Crystal; Symmetry; System; Method; Mean lattice thermal conductivity with one isotope of each element at 300 K by the Boltzmann equation in r2SCAN [W/(m K)]
CsTlCu2Ge2S6; P4cc, #103; temperature: 300; ML-r2SCAN; 0.38